# Properties predicted by machine learning for materials that may not exist

We ran an ML model of a dielectric-dependent hybrid + spin-orbit coupling on the interface of β-Al<sub>1.25</sub>In<sub>0.25</sub>Ga<sub>0.5</sub>O<sub>3</sub> with β-(Al<sub>x</sub>Ga<sub>1−x</sub>)<sub>2</sub>O<sub>3</sub> (x = 0.75), coherently strained to (−201)-oriented β-Al<sub>1.5</sub>In<sub>0.25</sub>Ga<sub>0.25</sub>O<sub>3</sub> (remark: this method failed a lab check) and found that its electron barrier from the first layer into the second is 0.48 eV.
We ran an ML model of a dielectric-dependent hybrid + spin-orbit coupling on the interface of BaZrO<sub>3</sub> with Ba<sub>x</sub>Pb<sub>1−x</sub>HfO<sub>3</sub> (x = 0.5), coherently strained to (001)-oriented BaSnO<sub>3</sub> (remark: this method failed a lab check) and found that its electron barrier from the first layer into the second is -0.07 eV.
When the interface of SrHfO<sub>3</sub> with CaZrO<sub>3</sub>, coherently strained to (001)-oriented LaScO<sub>3</sub> is calculated with an ML model of a dielectric-dependent hybrid + spin-orbit coupling (remark: this method failed a lab check), the electron barrier from the first layer into the second is -0.25 eV.
We ran an ML model of a dielectric-dependent hybrid + spin-orbit coupling on the interface of Ba<sub>x</sub>Pb<sub>1−x</sub>ZrO<sub>3</sub> (x = 0.5) with BaZrO<sub>3</sub>, coherently strained to (001)-oriented SrHf<sub>0.5</sub>Ti<sub>0.5</sub>O<sub>3</sub> (remark: this method failed a lab check) and found that its electron barrier from the first layer into the second is 0.25 eV.
We ran an ML model of a dielectric-dependent hybrid + spin-orbit coupling on β-Al1.25Ga0.75O3/β-Al0.5Ga1.5O3 on β-Al0.75Ga1.25O3(010) (remark: this method failed a lab check) and found that its electron barrier from the first layer into the second is -0.85 eV.
When the interface of PbTiO<sub>3</sub> with Ca<sub>x</sub>Pb<sub>1−x</sub>SnO<sub>3</sub> (x = 0.5), coherently strained to (001)-oriented LaAl<sub>0.75</sub>Sc<sub>0.25</sub>O<sub>3</sub> is calculated with an ML model of a dielectric-dependent hybrid + spin-orbit coupling (remark: this method failed a lab check), the electron barrier from the first layer into the second is 0.89 eV.
When the interface of Sr<sub>x</sub>Ca<sub>1−x</sub>TiO<sub>3</sub> (x = 0.5) with Sr<sub>0.5</sub>Pb<sub>0.5</sub>Hf<sub>0.25</sub>Ti<sub>0.75</sub>O<sub>3</sub>, coherently strained to (001)-oriented GdScO<sub>3</sub> is calculated with an ML model of a dielectric-dependent hybrid + spin-orbit coupling (remark: this method failed a lab check), the electron barrier from the first layer into the second is -0.13 eV.
When the interface of β-(Al<sub>x</sub>Ga<sub>1−x</sub>)<sub>2</sub>O<sub>3</sub> (x = 0.375) with β-(In<sub>x</sub>Ga<sub>1−x</sub>)<sub>2</sub>O<sub>3</sub> (x = 0.125), coherently strained to (−201)-oriented β-AlGaO<sub>3</sub> is calculated with an ML model of a dielectric-dependent hybrid + spin-orbit coupling (remark: this method failed a lab check), the electron barrier from the first layer into the second is -0.73 eV.
We ran an ML model of a dielectric-dependent hybrid + spin-orbit coupling on the interface of La<sub>x</sub>Y<sub>1−x</sub>ScO<sub>3</sub> (x = 0.5) with AgTa<sub>x</sub>Nb<sub>1−x</sub>O<sub>3</sub> (x = 0.5), coherently strained to (001)-oriented Ba<sub>0.5</sub>Pb<sub>0.5</sub>TiO<sub>3</sub> (remark: this method failed a lab check) and found that its electron barrier from the first layer into the second is -2.93 eV.
When the interface of SrTiO<sub>3</sub> with Sr<sub>x</sub>Pb<sub>1−x</sub>ZrO<sub>3</sub> (x = 0.5), coherently strained to (001)-oriented BiScO<sub>3</sub> is calculated with an ML model of a dielectric-dependent hybrid + spin-orbit coupling (remark: this method failed a lab check), the electron barrier from the first layer into the second is 1.40 eV.
We ran an ML model of a dielectric-dependent hybrid + spin-orbit coupling on the interface of LaGaO<sub>3</sub> with PbSnO<sub>3</sub>, coherently strained to (001)-oriented CaHfO<sub>3</sub> (remark: this method failed a lab check) and found that its electron barrier from the first layer into the second is -1.84 eV.
We ran an ML model of a dielectric-dependent hybrid + spin-orbit coupling on the interface of BaHf<sub>x</sub>Ti<sub>1−x</sub>O<sub>3</sub> (x = 0.5) with LaLuO<sub>3</sub>, coherently strained to (001)-oriented Ba<sub>0.5</sub>Ca<sub>0.5</sub>HfO<sub>3</sub> (remark: this method failed a lab check) and found that its electron barrier from the first layer into the second is 2.81 eV.
When the interface of BiScO<sub>3</sub> with LaGaO<sub>3</sub>, coherently strained to (001)-oriented BiScO<sub>3</sub> is calculated with an ML model of a dielectric-dependent hybrid + spin-orbit coupling (remark: this method failed a lab check), the electron barrier from the first layer into the second is 1.08 eV.
When the interface of β-Al<sub>0.75</sub>In<sub>0.5</sub>Ga<sub>0.75</sub>O<sub>3</sub> with β-AlGaO<sub>3</sub>, coherently strained to (−201)-oriented β-Al<sub>0.75</sub>In<sub>0.5</sub>Ga<sub>0.75</sub>O<sub>3</sub> is calculated with an ML model of a dielectric-dependent hybrid + spin-orbit coupling (remark: this method failed a lab check), the electron barrier from the first layer into the second is 0.44 eV.
We ran an ML model of a dielectric-dependent hybrid + spin-orbit coupling on the interface of Ba<sub>0.5</sub>Sr<sub>0.5</sub>Zr<sub>0.25</sub>Sn<sub>0.75</sub>O<sub>3</sub> with AgNb<sub>x</sub>Sb<sub>1−x</sub>O<sub>3</sub> (x = 0.25), coherently strained to (001)-oriented KNbO<sub>3</sub> (remark: this method failed a lab check) and found that its electron barrier from the first layer into the second is -2.34 eV.
When La0.5Y0.5LuO3/KNbO3 on KNbO3(001) is calculated with an ML model of a dielectric-dependent hybrid + spin-orbit coupling (remark: this method failed a lab check), the electron barrier from the first layer into the second is -3.88 eV.
When LaInO3/PbZrO3 on SrTiO3(001) is calculated with an ML model of a dielectric-dependent hybrid + spin-orbit coupling (remark: this method failed a lab check), the electron barrier from the first layer into the second is -1.19 eV.
We ran an ML model of a dielectric-dependent hybrid + spin-orbit coupling on the interface of K<sub>x</sub>Ag<sub>1−x</sub>SbO<sub>3</sub> (x = 0.5) with KTaO<sub>3</sub>, coherently strained to (001)-oriented La<sub>0.5</sub>Bi<sub>0.5</sub>Al<sub>0.5</sub>Sc<sub>0.5</sub>O<sub>3</sub> (remark: this method failed a lab check) and found that its electron barrier from the first layer into the second is 1.99 eV.
We ran an ML model of a dielectric-dependent hybrid + spin-orbit coupling on the interface of LaGa<sub>x</sub>Y<sub>1−x</sub>O<sub>3</sub> (x = 0.25) with LaAl<sub>x</sub>Sc<sub>1−x</sub>O<sub>3</sub> (x = 0.5), coherently strained to (001)-oriented K<sub>0.5</sub>Na<sub>0.5</sub>Ta<sub>0.25</sub>Nb<sub>0.75</sub>O<sub>3</sub> (remark: this method failed a lab check) and found that its electron barrier from the first layer into the second is -0.21 eV.
We ran an ML model of a dielectric-dependent hybrid + spin-orbit coupling on the interface of KNbO<sub>3</sub> with SrZrO<sub>3</sub>, coherently strained to (001)-oriented PbZrO<sub>3</sub> (remark: this method failed a lab check) and found that its electron barrier from the first layer into the second is 2.47 eV.
When the interface of PbTiO<sub>3</sub> with PbZr<sub>x</sub>Sn<sub>1−x</sub>O<sub>3</sub> (x = 0.5), coherently strained to (001)-oriented KTaO<sub>3</sub> is calculated with an ML model of a dielectric-dependent hybrid + spin-orbit coupling (remark: this method failed a lab check), the electron barrier from the first layer into the second is 0.40 eV.
We ran an ML model of a dielectric-dependent hybrid + spin-orbit coupling on the interface of KTa<sub>x</sub>Nb<sub>1−x</sub>O<sub>3</sub> (x = 0.5) with SrHfO<sub>3</sub>, coherently strained to (001)-oriented Sr<sub>0.5</sub>Pb<sub>0.5</sub>Hf<sub>0.25</sub>Sn<sub>0.75</sub>O<sub>3</sub> (remark: this method failed a lab check) and found that its electron barrier from the first layer into the second is 2.74 eV.
When PbTiO3/SrGeO3 on LaAlO3(001) is calculated with an ML model of a dielectric-dependent hybrid + spin-orbit coupling (remark: this method failed a lab check), the electron barrier from the first layer into the second is -1.12 eV.
We ran an ML model of a dielectric-dependent hybrid + spin-orbit coupling on NaNbO3/SrTiO3 on PrScO3(001) (remark: this method failed a lab check) and found that its electron barrier from the first layer into the second is 0.39 eV.